Estimates from a network trained on simulations for real and hypothetical materials:

1. bismuth tetratitanate in C2/c, No. 15, oxygen monovacancy, in the growth that favours it most: ML-r2SCAN with HSE06 band edges (remark: further charges may be stable) midgap formation energy -0.09 eV
2. CsHoZnTe3 in Cmcm, No. 63, platinum-for-tellurium substitution, in the growth that favours it most: ML-r2SCAN+rVV10 with HSE06 band edges (remark: further charges may be stable) midgap formation energy 1.78 eV
3. Ag3Sn2Ge3P6 in I-43m, No. 217, sulfur-for-phosphorus substitution, in the growth that favours it most: ML-r2SCAN with HSE06 band edges (remark: further charges may be stable) midgap formation energy 1.27 eV
4. magnesium telluride in P63/mmc, No. 194, tin-for-tellurium substitution, in the growth that favours it most: ML-r2SCAN+rVV10 with HSE06 band edges (remark: further charges may be stable) midgap formation energy 1.71 eV
5. AsReO5 in Cc, No. 9, germanium-for-arsenic substitution: an ML model of the study of a defect (r2SCAN, against HSE06's band edges, with one trapped carrier's self-interaction removed) (remark: further charges may be stable) formation energy of the defect with the Fermi level at mid-gap, under growth conditions that favour it 1.72 eV
6. In4Sn3O12 in P-1, No. 2, antimony-for-tin substitution: an ML model of the study of a defect (r2SCAN, against HSE06's band edges) (remark: further charges may be stable) formation energy of the defect with the Fermi level at mid-gap, under growth conditions that favour it -1.96 eV
7. In2SiO in I-42d, O on In's site, in the growth that favours it most: ML-r2SCAN+rVV10 with HSE06 band edges (remark: further charges may be stable) midgap formation energy 2.57 eV
8. Cu3VSe2S2 in Cmm2, Tb on Cu's site, in the growth that favours it most: ML-r2SCAN with HSE06 band edges (remark: further charges may be stable) midgap formation energy 2.93 eV